Calculated results with some random noise added

zinc-blende GaAs [F-43m], As_Ga substitutional defect with substitutional C on the As site as its nearest neighbour; approximate HSE06; energy of the 0/-1 transition below the conduction band bottom 0.5 eV